Estimates, from a fitted model

# ML-estimated volume modulus [GPa]; ML-estimated heat of formation [eV/atom]
SmGdNb3 is 80, -0.02
GaLaRh4 is 157, -0.58
EuFe2 [Fd-3m] is 83, 0.00
Ga6Sb is 52, -0.05
Al0.95Ga0.05N is 208, -1.60
Tm2CrO6 is 136, -3.00
InTe0.693O0.297 is 35.4, -0.66
FeTe0.3312Se0.5888 is 34.8, -0.28
CaHfGe2O7 is 130, -2.78
ZnMnPdO4 is 167, -1.51
TbV2ClO9 is 52, -2.15
V3Ag2Te6 is 49.9, -0.37
TeRh4P12 [Im-3, #204] is 163, -0.57
LaOTi is 89, -2.11
SbB2O5 is 54, -2.22
SrRuSO6 is 77, -1.93